Machine-learning estimates, not calculations

Fm-3m ZrB12(110) on I-42d CuGaS2(110) by surrogate r2SCAN+rVV10 (remark: this method failed a lab check: work of separation) → interface separation energy 2 J m-2
TmMg(100)/HfS2(0001) by surrogate r2SCAN+rVV10 (remark: this method failed a lab check: work of separation) → interface separation energy 2.1 J m-2